Surrogate-model predictions for known or invented materials.

We ran ML-r2SCAN+rVV10 on As₁₄H₂₄Ra₂F₄O₄S₄ (P1̄) and found that its effective mass of a hole (m*h) is 3.20 m₀. When YbRaAlO₄ (R3m) is calculated with ML-r2SCAN+U, the effective mass of a hole (m*h) is 4.3 m₀. We ran ML-r2SCAN+rVV10 on SrCdGa₈As₈S₂ (P2₁) and found that its effective mass of a hole (m*h) is 0.51 m₀. We ran ML-r2SCAN+rVV10 on CaMgSn₂N₄ (R3̄m) and found that its effective mass of a hole (m*h) is 1.30 m₀. When Rb₅SiAs₃ (Pnma) is calculated with ML-r2SCAN+rVV10, the effective mass of a hole (m*h) is 3.09 m₀. We ran ML-r2SCAN+rVV10 on Na₂HfOSe₂ (C2/m) and found that its effective mass of a hole (m*h) is 1.00 m₀. When CsIr6I11 (P6322) is calculated with ML-r2SCAN+rVV10, the effective mass of a hole (m*h) is 4.7 m₀. We ran ML-r²SCAN on NpTa3B4O16 (P1) and found that its effective mass of a hole (m*h) is 13.3 m₀. We ran ML-r²SCAN on SrMgIrO₆ (P312) and found that its effective mass of a hole (m*h) is 6.5 m₀. When BaMgO2 (P4/nmm) is calculated with ML-r²SCAN, the effective mass of a hole (m*h) is 1.55 m₀. We ran ML-r²SCAN on Mg₄Mn₄Sn₃PbS₁₂ (Cmcm) and found that its effective mass of a hole (m*h) is 1.06 m₀. When RaEu2Bi2 (P-3m1) is calculated with ML-r2SCAN+rVV10, the effective mass of a hole (m*h) is 12.8 m₀.